Calculated results with some random noise added

Al on Si's site next to a vacancy of C in 4H-SiC [P63mc] was studied in approximate hybrid DFT (HSE06), where its trap level E_t − E_v (+/0) equals 1.68 eV.

In on Ge's site next to interstitial F in diamond-cubic Ge [Fd-3m] was studied in approximate hybrid DFT (HSE06), where its trap level E_t − E_v (0/2-) equals 0.56 eV.

A Zn-for-Al substitution adjacent to a missing O atom in alpha-Al2O3 [R-3c] was studied in approximate hybrid DFT (HSE06), where its trap level E_t − E_v (2+/+) equals -0.19 eV.

Within approximate hybrid DFT (HSE06), a La-for-Hf substitution adjacent to a N-for-O substitution in HfZrO4 [Pc] (ordered alloy phase) (remark: La_Hf–N_O(+4) has rearranged away from the named sites; La_Hf–N_O(+4) may not be converged) is found to have a trap level E_t − E_v (4+/2+) of 1.23 eV.

A P-for-N substitution adjacent to interstitial Be in α-GaN was studied in approximate hybrid DFT (HSE06) (remark: the host may rearrange around P_N–Be_i(0)), where its trap level E_t − E_v (2+/0) equals 2.88 eV.

Nb on Zr's site next to interstitial O in monoclinic ZrO2 [P21/c] was studied in approximate hybrid DFT (HSE06) (remark: Nb_Zr–O_i(-3) is lower with its parts further apart; the host may rearrange around Nb_Zr–O_i(-3)), where its trap level E_t − E_v (2-/3-) equals 4.99 eV.

Within approximate hybrid DFT (HSE06), O on N's site next to Ti on Al's site in wurtzite AlN [P63mc] is found to have a trap level E_t − E_v (0/-) of 5.15 eV.

Within approximate hybrid DFT (HSE06), a Ga-for-Si substitution adjacent to a S-for-O substitution in α-quartz SiO2 is found to have a trap level E_t − E_v (0/-) of 2.71 eV.

A F-for-O substitution adjacent to a Ga-for-Sn substitution in tetragonal rutile SnO2 was studied in approximate hybrid DFT (HSE06), where its trap level E_t − E_v (+/0) equals 0.37 eV.

A Nb-for-Hf substitution adjacent to a Sc-for-Hf substitution in monoclinic HfO2 was studied in approximate hybrid DFT (HSE06), where its trap level E_t − E_v (-/2-) equals 4.35 eV.

Within approximate hybrid DFT (HSE06), Al on Si's site next to N on O's site in ZrSiO4 [I41/amd] (remark: Al_Si–N_O(+4) has rearranged away from the named sites) is found to have a trap level E_t − E_v (4+/3+) of 1.71 eV.

A missing O atom adjacent to a missing O atom in rutile (TiO2) was studied in approximate hybrid DFT (HSE06) (remark: sensitive to the host's soft mode; v_O–v_O(+4) may not be converged), where its trap level E_t − E_v (4+/0) equals 3.24 eV.

A N-for-O substitution adjacent to a Sr-for-La substitution in A-type La2O3 was studied in approximate hybrid DFT (HSE06) (remark: N_O–Sr_La(+6) may not be converged; the host may rearrange around N_O–Sr_La(+4); N_O–Sr_La(+4) may not be converged), where its trap level E_t − E_v (6+/4+) equals 0.58 eV.

Within approximate hybrid DFT (HSE06), a Li-for-Ga substitution adjacent to a missing O atom in beta-Ga2O3 [C2/m] is found to have a trap level E_t − E_v (+/0) of 1 eV.

A vacancy of O next to a vacancy of O in Cu2O [Pn-3m] was studied in approximate hybrid DFT (HSE06), where its trap level E_t − E_v (0/-) equals 1.8 eV.

Al on Si's site next to B on Si's site in Si2N2O [Cmc21] was studied in approximate hybrid DFT (HSE06), where its trap level E_t − E_v (+/0) equals 0.15 eV.

A C-for-N substitution adjacent to a Mg-for-B substitution in h-BN [P63/mmc] was studied in approximate hybrid DFT (HSE06) (remark: C_N–Mg_B(-1) has rearranged away from the named sites; C_N–Mg_B(-2) has rearranged away from the named sites), where its trap level E_t − E_v (-/2-) equals 2.75 eV.

Within approximate hybrid DFT (HSE06), a La-for-Hf substitution adjacent to a missing O atom in hafnon (HfSiO4) is found to have a trap level E_t − E_v (-/2-) of 6.8 eV.

Within approximate hybrid DFT (HSE06), a Si-for-Al substitution adjacent to a Si-for-Al substitution in zinc-blende AlAs [F-43m] is found to have a trap level E_t − E_v (2+/0) of 1.09 eV.

Within approximate hybrid DFT (HSE06), Cu on Zn's site next to a vacancy of Zn in wurtzite ZnO [P63mc] is found to have a trap level E_t − E_v (0/-) of 0.33 eV.

Within approximate hybrid DFT (HSE06), a vacancy of Y next to interstitial H in cubic Y2O3 [Ia-3] (remark: the host may rearrange around v_Y–H_i(+2); the host may rearrange around v_Y–H_i(+1)) is found to have a trap level E_t − E_v (2+/+) of 1.05 eV.

Au on Si's site next to interstitial Fe in diamond cubic Si [Fd-3m] was studied in approximate hybrid DFT (HSE06), where its trap level E_t − E_v (+/0) equals 0.25 eV.

Within approximate hybrid DFT (HSE06), a B-for-Ga substitution adjacent to a Ga antisite on the As site in zinc-blende GaAs (remark: B_Ga–Ga_As can rearrange into a lower defect; at or just beyond a band edge in HSE06) is found to have a trap level E_t − E_v (2+/+) of 0.1 eV.

Within approximate hybrid DFT (HSE06), a Mo-for-W substitution adjacent to a N-for-Se substitution in 2H-WSe2 (remark: at or just beyond a band edge in HSE06) is found to have a trap level E_t − E_v (+/0) of -0.19 eV.

Within approximate hybrid DFT (HSE06), a C-for-Si substitution adjacent to a Ti-for-Si substitution in beta-Si3N4 is found to have a trap level E_t − E_v (2-/3-) of 4.72 eV.

Within approximate hybrid DFT (HSE06), a S-for-P substitution adjacent to a missing In atom in zinc-blende InP [F-43m] (remark: S_P–v_In(+1) can rearrange into a lower defect; S_P–v_In can rearrange into a lower defect) is found to have a trap level E_t − E_v (+/0) of 0.2 eV.

A N-for-O substitution adjacent to a Si-for-Sc substitution in cubic Sc2O3 [Ia-3] was studied in approximate hybrid DFT (HSE06), where its trap level E_t − E_v (5+/4+) equals 0.37 eV.

O on C's site next to P on C's site in C [Fd-3m] was studied in approximate hybrid DFT (HSE06), where its trap level E_t − E_v (0/-) equals 2.09 eV.

Within approximate hybrid DFT (HSE06), a N-for-O substitution in c-In2O3 is found to have a trap level E_t − E_v (3+/2+) of 1.42 eV.

Si on Ga's site next to interstitial O in InGaZnO4 [P2/m] (an ordered alloy) was studied in approximate hybrid DFT (HSE06), where its trap level E_t − E_v (+/-) equals 2.64 eV.

Within approximate hybrid DFT (HSE06), an In-for-Zn substitution adjacent to a missing Se atom in sphalerite ZnSe is found to have a trap level E_t − E_v (+/-) of 2.11 eV.